Estimates for ideal, clean interfaces

* orthorhombic Y₃Ge₅(010) grown on bcc Li(110): ML-r²SCAN+rVV10 work of separation 1.52 J/m²
* rhombohedral KPrS₂(101̄4) grown on stannite Cu₂CdSnTe₄(001): ML-r²SCAN+rVV10 work of separation 0.55 J/m²
* P21/m MoTe2(001) on P-31m Ta2N(11-2-1): ML-r²SCAN+rVV10 work of separation 1.3 J/m²
* rhombohedral RbLuS₂(101̄4) grown on trirutile MgTa₂O₆(101): ML-r²SCAN+rVV10 work of separation 0.95 J/m²
* P-3m1 La2O3(0001) on R-3m BaSiF6(11-20): ML-r²SCAN+rVV10 work of separation 0.86 J/m²
* B2 YAg(110) grown on trigonal GeO₂(101̄0): ML-r²SCAN+rVV10 (remark: this method failed a lab check: work of separation) work of separation 3.58 J/m²
* fcc Rh(100) grown on perovskite CaSnO₃(100): ML-r²SCAN+rVV10 (remark: this method failed a lab check: work of separation) work of separation 2.48 J/m²
* cubic GeTe(110) grown on cubic LiCl(100): ML-r²SCAN+rVV10 work of separation 0.25 J/m²
* cubic V₃Si(100) grown on hexagonal Nb₄AlC₃(0001): ML-r²SCAN+rVV10 work of separation 4.38 J/m²
* C15 ScNi₂(111) grown on α-Pa(110): ML-r²SCAN+rVV10 work of separation 4.42 J/m²
* orthorhombic Pd₂B(101) grown on α-Ti₂Se(010): ML-r²SCAN+rVV10 work of separation 2.85 J/m²
* TiSi₂(021) (Cmcm) grown on hexagonal NiAs(101̄1): ML-r²SCAN+rVV10 work of separation 2.52 J/m²
* Cr(110)/YF₃(010) stack: ML-r²SCAN+rVV10 (remark: this method failed a lab check: a work of adhesion's change between two substrates) work of separation 0.77 J/m²
* Mo(110)/PbO(001) stack: ML-r²SCAN+rVV10 (remark: this method failed a lab check: a work of adhesion's change between two substrates) work of separation 0.96 J/m²
* tetragonal MnO₂(100) grown on fluorite CaF₂(111): ML-r²SCAN+rVV10 work of separation 0.63 J/m²
* bcc Ta(110) grown on MoSi2-type OsAl₂(101): ML-r²SCAN+rVV10 (remark: this method failed a lab check: work of separation) work of separation 4.04 J/m²
* B2 VTc(100) grown on monoclinic CuAl(112̄): ML-r²SCAN+rVV10 work of separation 4.26 J/m²
* CsCl-type SmRh(110) grown on tetragonal CrO₂(100): ML-r²SCAN+rVV10 work of separation 3.1 J/m²
* cubic ZrRu(100) grown on tetragonal FePt(101): ML-r²SCAN+rVV10 work of separation 4.39 J/m²
* P63/mmc Ti(0001) on R-3m RbLuS2(0001): ML-r²SCAN+rVV10 (remark: this method failed a lab check: work of separation) work of separation 0.33 J/m²
* rhombohedral PtTe(0001) grown on cubic Cs₂GeF₆(111): ML-r²SCAN+rVV10 (remark: this method failed a lab check: work of separation) work of separation 0.16 J/m²
* Pd(111)/YAlO₃(001) stack: ML-r²SCAN+rVV10 (remark: this method failed a lab check: a work of adhesion's change between two substrates) work of separation 1.5 J/m²
* Pd(111) on Al2SiO5(001) (andalusite structure): ML-r²SCAN+rVV10 (remark: this method failed a lab check: a work of adhesion's change between two substrates) work of separation 1.02 J/m²
* fcc Ag(100) grown on fcc Pd(110): ML-r²SCAN+rVV10 work of separation 2.74 J/m²